Estimated by a model fitted to DFT

crystal & symmetry & system & theory & result \\
\hline
α-Ge & - & nearest-neighbor $\mathrm{Ni_{i}}$–$\mathrm{F_{i}}$ pair & ML-estimated DFT-HSE06 & complex binding energy (p-type limit, E$_{F}$ = E$_{v}$, energy cost of separating the pair) 0.21 eV \\
GaN & P63mc & Mn migration by the interstitial mechanism, wurtzite, charge 0 & ML-estimated DFT-r2SCAN & migration barrier 0.83 eV \\